Calculated results with some random noise added

| Crystal | System | Method | Remark | Transition level above valence band (+1/-1) [eV] |
|---|---|---|---|---|
| baddeleyite-type HfO2 | complex of Mg at a Hf site and a Li interstitial | approximate HSE06 | the host may rearrange around Mg_Hf–Li_i(+1) | 0.83 |